Machine-learning estimates, not calculations

The Ba_Zn-I_O pair in wurtzite ZnO was studied in ML-estimated HSE06, where its binding energy, neutral complex from neutral partners equals 0.14 eV.
A nearest-neighbor pair of an O_Se substitution and F in place of one Se atom in bulk 2H-WSe2 was studied in surrogate HSE06, where its binding energy (positive if they attract) (F_Se(0) + O_Se(0) → F_Se–O_Se(0)) equals 0.37 eV.
Within surrogate HSE06, the Ba_Hf-Ni_i pair in monoclinic HfO2 (remark: shallow levels aren't counted) is found to have a transition level above valence band (+1/0) of 1.53 eV.
Within ML-estimated HSE06, a nearest-neighbor pair of selenium at an oxygen site and gallium at an aluminum site in corundum (Al2O3) (remark: shallow levels aren't counted) is found to have a (0/-2) level measured from the valence band maximum of 7.23 eV.
A complex of a lithium interstitial and a manganese interstitial in diamond cubic Si (Fd-3m) was studied in ML-HSE06 (remark: shallow levels aren't counted), where its +1/0 level below the conduction band minimum equals 0.19 eV.
The nearest-neighbour pair of substitutional Cd on the Si site and the Si vacancy in β-Si3N4 was studied in ML-estimated HSE06 (remark: shallow levels aren't counted), where its depth of the 0/-1 level below the CBM equals 4.35 eV.
Within estimated HSE06, the Ga_Zn-Mg_Ga complex in InGaZnO4 (P2/m) (an ordered alloy) is found to have a binding energy with pair and constituents neutral of 3 eV.
Within estimated HSE06, substitutional Cu on the Zr site immediately neighbouring one W atom in place of a host Zr atom in monoclinic ZrO2 (P21/c) (remark: shallow levels aren't counted) is found to have a (0/-1) level measured from the valence band maximum of 2.74 eV.
The 1NN complex of the Ge_In substitutional defect with Fe at a site normally held by In in bixbyite In2O3 (Ia-3) was studied in ML-HSE06, where its pair binding energy at total charge +2 equals -0.21 eV.
A complex of the C_i defect and one H atom in an interstitial position at nearest-neighbour separation in zinc-blende SiGe (F-43m) (an ordered alloy) was studied in ML-predicted HSE06 (remark: shallow levels aren't counted), where its ε(0/-1) referenced to the valence band edge equals 0.55 eV.
An I atom occupying an O site paired with a K atom at an interstitial site in rutile GeO2 (P42/mnm) was studied in estimated HSE06 (remark: shallow levels aren't counted), where its +3/+2 ionization level above the VBM equals 0.09 eV.
One F atom in place of a host O atom and a single W atom replacing Si side by side in zircon, ZrSiO4 was studied in ML-predicted HSE06, where its binding energy (positive if they attract) (F_O(-1) + W_Si(-1) → F_O–W_Si(-2)) equals 1.27 eV.
The W-on-Sn substitution in the first coordination shell of N at an interstitial site in rutile SnO2 (P42/mnm) was studied in ML-estimated HSE06 (remark: shallow levels aren't counted), where its transition level above valence band (+2/+1) equals 1.16 eV.
Within ML-HSE06, the Mg_Sc-Cu_i pair in cubic Sc2O3 (Ia-3) is found to have a defect-pair binding energy for Mg_Sc(-1) + Cu_i(+2) → Mg_Sc–Cu_i(+1) of 1.02 eV.
Within ML-predicted HSE06, potassium on the gallium site next to substitutional silicon on the gallium sublattice in zinc-blende GaAs (F-43m) is found to have a binding energy associated with K_Ga(-1) + Si_Ga(+1) → K_Ga–Si_Ga(0) of 0.62 eV.
A complex of Ge on the Ga site and a Cu interstitial in cubic GaP was studied in surrogate HSE06, where its binding energy (positive if they attract) (Ge_Ga(+1) + Cu_i(-1) → Ge_Ga–Cu_i(0)) equals 0.68 eV.